## K2H2P2O6·H2O in #14
ML-r2SCAN+U results
first moment of the normalized phonon density of states: 733 cm^-1